Approximate values from a learned model for real and hypothetical materials (not calculations):

[ML-r2SCAN] tetragonal Ba4Na5Al6Ge5Au8 (space group #115): max. plasma freq. = 3.78 eV
[ML-r2SCAN] orthorhombic TaW3BeB3 (space group #25): max. plasma freq. = 4.97 eV
[ML-r²SCAN+rVV10] monoclinic InTi5Te8 (space group #12): max. plasma freq. = 1.56 eV
[ML-r2SCAN] WRu2Ir (space group Pmm2): max. plasma freq. = 6.53 eV
[ML-r2SCAN] hexagonal Zr3Ir2AuGe3 (space group #189): max. plasma freq. = 3.20 eV
[ML-r2SCAN] tetragonal ScMgPd2 (space group #123): max. plasma freq. = 6.57 eV
[ML-r2SCAN] triclinic Ba2Sr4LaTbB8 (space group #1): max. plasma freq. = 2.01 eV
[ML-r2SCAN] tetragonal HfNi6Sb (space group #123): max. plasma freq. = 2.97 eV
[ML-r2SCAN] tetragonal Sr2RhPt3Bi4 (space group #115): max. plasma freq. = 4.30 eV
[ML-r2SCAN] orthorhombic Sr8Ca2MgFe3Pt (space group #17): max. plasma freq. = 1.53 eV
[ML-r2SCAN] rhombohedral MgAg8In3 (space group #160): max. plasma freq. = 6.53 eV
[ML-r2SCAN] rhombohedral Y4IrAg3 (space group #166): max. plasma freq. = 4.54 eV